Surrogate-model predictions

* Pnma TiB(101) on Fm-3m ScSe(100): ML-estimated r²SCAN+rVV10 separation work 2.39 J/m^2
* Pnnm PtGe2(110) on P4/mmm TiAl(001): ML-estimated r²SCAN+rVV10 separation work 3.74 J/m^2
* I4/mcm CoSn2(110) on Pm-3m PrHg(100): ML-estimated r²SCAN+rVV10 separation work 2.82 J/m^2
* I4/mcm W2B(101) on P3221 SiO2(10-10): ML-estimated r²SCAN+rVV10 (remark: this method failed a lab check: work of separation) separation work 2.99 J/m^2
* R-3m CuGaO2(01-12) on P-3m1 SrZn2As2(10-11): ML-estimated r²SCAN+rVV10 separation work 0.61 J/m^2
* Fm-3m NiSi2(110) on F-43m TaRuSb(110): ML-estimated r²SCAN+rVV10 (remark: this method failed a lab check: work of separation) separation work 2.68 J/m^2
* Im-3m W(111) on P63/mmc WB2(0001): ML-estimated r²SCAN+rVV10 separation work 5.13 J/m^2
* Pm-3m NbO(100) on Pm-3m Ti3InN(111): ML-estimated r²SCAN+rVV10 separation work 3.74 J/m^2
* Fm-3m Ca(110) on P63/mmc Ti2AlC(0001): ML-estimated r²SCAN+rVV10 separation work 1.86 J/m^2
* C2/m Pt3Si(10-1) on Pm-3m ScF3(110): ML-estimated r²SCAN+rVV10 (remark: this method failed a lab check: work of separation) separation work 0.69 J/m^2
* Pm-3m VTc(111) on Fm-3m YH2(111): ML-estimated r²SCAN+rVV10 separation work 2.4 J/m^2
* Fm-3m TaN(100) on Fd-3m ZnRh2O4(100): ML-estimated r²SCAN+rVV10 (remark: this method failed a lab check: work of separation) separation work 3.24 J/m^2
* Fm-3m NbC(100) on Fm-3m HgPo(100): ML-estimated r²SCAN+rVV10 separation work 1.29 J/m^2
* Fd-3m Ge(111) on P42/nmc HfO2(100): ML-estimated r²SCAN+rVV10 separation work 1.01 J/m^2
* Pnma PtSi(101) on Fm-3m Co(100): ML-estimated r²SCAN+rVV10 separation work 3.6 J/m^2
* Be(0001)/IrSi(011) stack: ML-estimated r²SCAN+rVV10 (remark: this method has passed no lab check, and failed one on pairs that react) ideal work of separation (W_sep) 2.86 J/m^2
* Pm-3m TaIr3(100) on Fm-3m PaN(100): ML-estimated r²SCAN+rVV10 separation work 4.48 J/m^2
* Im-3m Mo(110) on R-3c Ni3C(10-14): ML-estimated r²SCAN+rVV10 separation work 4.93 J/m^2
* I-4 Cu2ZnGeTe4(001) on Pa-3 RuSe2(100): ML-estimated r²SCAN+rVV10 separation work 1.2 J/m^2
* Fm-3m ScS(100) on Cmcm SrSn(010): ML-estimated r²SCAN+rVV10 separation work 0.57 J/m^2
* I4/mmm SrGa4(101) on P-6m2 WC(10-11): ML-estimated r²SCAN+rVV10 separation work 2.87 J/m^2
* F-43m GaP(111)B on Fm-3m BaF2(111): ML-estimated r²SCAN+rVV10 separation work 0.53 J/m^2
* F-43m ErAuSn(110) on Fm-3m K2S(111): ML-estimated r²SCAN+rVV10 separation work 0.59 J/m^2
* Pm-3m ScAl3(100) on I4/mmm Ca4Bi2O(001): ML-estimated r²SCAN+rVV10 (remark: this method failed a lab check: work of separation) separation work 0.9 J/m^2